# ML estimates (not first-principles results)

At the ML-r2SCAN level, Bi2Fe2S14Tb3Y3 (space group P-1) (remark: without LO-TO splitting) shows a highest-frequency Γ mode without LO–TO splitting of 336 cm^-1. At the ML-r2SCANh level, CaSe4Zn3 (space group I-42m) (remark: without LO-TO splitting) shows a highest-frequency Γ mode without LO–TO splitting of 249 cm^-1. At the ML-HSE06 level, Ga2LuO6Sc (space group P21/m) (remark: without LO-TO splitting) shows a highest-frequency Γ mode without LO–TO splitting of 728 cm^-1. According to ML-r2SCAN, NbRhSr (space group I41md) (remark: without LO-TO splitting) has a highest-frequency Γ mode without LO–TO splitting of 249 cm^-1. According to ML-HSE06, Fr2O12S3Zn2 (space group P213) (remark: without LO-TO splitting) has a highest-frequency Γ mode without LO–TO splitting of 1240 cm^-1. At the ML-r2SCAN level, AlLaLi2Se4 (space group I-42m) (remark: without LO-TO splitting) shows a highest-frequency Γ mode without LO–TO splitting of 391 cm^-1. According to ML-r2SCAN, Ca7Al7Ga9Se31 (space group I-4) (remark: without LO-TO splitting) has a highest-frequency Γ mode without LO–TO splitting of 386 cm^-1. At the ML-r2SCAN+U level, MgScMoO4 (space group Imma) (remark: without LO-TO splitting) shows a highest-frequency Γ mode without LO–TO splitting of 635 cm^-1. According to ML-r2SCAN, Ba2H2NNa (space group Pnma) (remark: without LO-TO splitting) has a highest-frequency Γ mode without LO–TO splitting of 808 cm^-1. According to ML-r2SCAN+rVV10, AgCl6RbTc (space group P-31c) (remark: without LO-TO splitting) has a highest-frequency Γ mode without LO–TO splitting of 337 cm^-1. According to ML-r2SCAN, CdGeSr (space group Pnma) (remark: without LO-TO splitting) has a highest-frequency Γ mode without LO–TO splitting of 175 cm^-1. At the ML-r2SCAN level, Al3In4N19Si3Zr6 (space group Ima2) (remark: without LO-TO splitting) shows a highest-frequency Γ mode without LO–TO splitting of 933 cm^-1.